ML-DFT (r2SCAN) gives LaCu<sub>3</sub>S<sub>3</sub> (space group P3m1) an elastic constant (C11) of 137 GPa.

ML-r²SCAN+rVV10 gives Os(0001) on Al-ended Ti2AlC(0001) (211 MAX structure) a spacing of 2.08 Å.

ML-r²SCAN with HSE06 band edges predicts that hydrogen in an interstitial position (H<sub>i</sub>) in double perovskite lanthanum zinc titanate (under the most favorable growth conditions for the defect) (remark: further charges may be stable) has a formation energy with Fermi level at valence band top (charge +1) of -1.37 eV.

ML-DFT (r2SCAN) predicts that TaRuMn2 (space group Fm-3m) has a volume of 14.1 Å³/atom.

ML-DFT (r2SCAN) gives Ag2IrF6 (space group C2/m) a volume of 14.4 Å³/atom.

ML-DFT (r2SCAN) predicts that Ra8In6Se17 (space group C2/m) has a predicted least direct gap slope with log volume of -1.01 eV.

ML-DFT (r2SCAN) predicts that KAuH<sub>2</sub>F<sub>8</sub> (space group C2/m) has a density of 4.00 g/cm³.

ML-DFT (r2SCAN) gives HfZnGa<sub>2</sub> (space group P4/mmm) an interband ε2 (1.25 eV) of 12.9.